Surrogate-model predictions

Q: What does ML-r2SCAN+rVV10 give for ScVO4(101)/Si2N2O(110)?
A: The work of separation W_sep is 1.63 J/m².